Surrogate-model predictions

Q: What does ML-r2SCAN+rVV10 give for Tm(101̄0) with a Ru(101̄1) overlayer?
A: The work of separation is 4.37 J/m².

Task: estimate the ML-r2SCAN+rVV10 result for Pd(100) with a Ti₃InN(100) overlayer.
Answer: work of separation 4.44 J/m²

Task: estimate the ML-r2SCAN+rVV10 result for Ba₅Nb₄O₁₅(0001) with a Pt(111) overlayer (remark: this method failed a lab check: work of separation).
Answer: work of separation 0.78 J/m²

Q: What does ML-r2SCAN+rVV10 give for Ti₂O(0001) with an YNi₂(110) overlayer?
A: The work of separation is 4.39 J/m².

Q: What does ML-r2SCAN+rVV10 give for Nb₄N₅(100) with a Pd₂Ge(101̄0) overlayer?
A: The work of separation is 2.28 J/m².

Task: estimate the ML-r2SCAN+rVV10 result for a Ni(001) coating on MoSi₂(101) (molybdenum disilicide structure) (remark: this method has passed no lab check, and failed one on pairs that react).
Answer: work of separation 4.39 J/m²

Q: What does ML-r2SCAN+rVV10 give for SrIn₂P₂(0001) with a MoB₂(101̄1) overlayer (remark: this method failed a lab check: work of separation)?
A: The work of separation is 2.37 J/m².

Task: estimate the ML-r2SCAN+rVV10 result for P63/mmc Ti(0001) on P6/mmm YGa2(10-11).
Answer: work of separation 3.1 J/m²

Q: What does ML-r2SCAN+rVV10 give for rhombohedral InSe(0001) with a MnAl(001) overlayer (remark: this method failed a lab check: work of separation)?
A: The work of separation is 1.33 J/m².

Q: What does ML-r2SCAN+rVV10 give for RbF(100) with a CaTe(100) overlayer?
A: The work of separation is 0.37 J/m².

Q: What does ML-r2SCAN+rVV10 give for NdSb(100) with a Cs(100) overlayer?
A: The work of separation is 0.4 J/m².

Q: What does ML-r2SCAN+rVV10 give for InP(111)B with a XeF₃(101̄) overlayer?
A: The work of separation is 2.18 J/m².

Task: estimate the ML-r2SCAN+rVV10 result for hexagonal NbN(101̄1) with a CuAu₃(100) overlayer.
Answer: work of separation 3.33 J/m²

Q: What does ML-r2SCAN+rVV10 give for BaO₂(001) with a XeF₂(101) overlayer?
A: The work of separation is 0.41 J/m².

Task: estimate the ML-r2SCAN+rVV10 result for YScO₃(100) with a CuInS₂(110) overlayer.
Answer: work of separation 1.18 J/m²

Task: estimate the ML-r2SCAN+rVV10 result for P41212 Ti5Si4(100) on I4/m Ti4O5(100).
Answer: work of separation 3.28 J/m²

Task: estimate the ML-r2SCAN+rVV10 result for Rb₂PtCl₆(110) with a hexagonal YSi₂(112̄0) overlayer (remark: this method failed a lab check: work of separation).
Answer: work of separation 0.55 J/m²

Task: estimate the ML-r2SCAN+rVV10 result for AcOBr(001) with a Fe₄N(100) overlayer (remark: this method failed a lab check: work of separation).
Answer: work of separation 0.48 J/m²

Q: What does ML-r2SCAN+rVV10 give for Si(100) with a PrHg(111) overlayer (remark: this method failed a lab check: work of separation)?
A: The work of separation is 2.6 J/m².

Task: estimate the ML-r2SCAN+rVV10 result for KSmS₂(101̄4) with a Fe₃C(110) overlayer (remark: this method failed a lab check: work of separation).
Answer: work of separation 1.46 J/m²

Q: What does ML-r2SCAN+rVV10 give for MgAl₂O₄(110) with a CoGe₂(201) overlayer (remark: this method failed a lab check: work of separation)?
A: The work of separation is 0.89 J/m².

Task: estimate the ML-r2SCAN+rVV10 result for P6222 NbGe2(10-10) on I4/mmm In(001).
Answer: work of separation 1.81 J/m²

Q: What does ML-r2SCAN+rVV10 give for Pm-3m NbIr3(100) on P-3m1 Ag2BaS2(0001) (remark: this method failed a lab check: work of separation)?
A: The work of separation is 2.02 J/m².

Task: estimate the ML-r2SCAN+rVV10 result for Ti(0001) on La-ended La2SiO5(010) (X1 oxyorthosilicate structure) (remark: this method failed a lab check: a work of adhesion's change between two substrates).
Answer: work of separation 1.84 J/m²